According to ML-r²SCAN, Cu4 Pd7 Pt1 (I422) has a phonon-limited resistivity at 300 K of 12.1 μΩ cm.
According to ML-r2SCAN+rVV10 with HSE06 band edges, a fcc Ac(100) contact on InSe(0001) [P63/mmc] (remark: this method failed a lab check) has an electron barrier of 0.68 eV.
According to ML-r²SCAN, Au6 Cu1 Pd5 (Immm) has a plasma frequency of 5.86 eV.
According to ML-r2SCAN+rVV10, amorphous As–Sb–S (13 at.% As, 25 at.% Sb and 62 at.% S) (remark: a learned potential made the glass) has a Young's modulus of 17.8 GPa.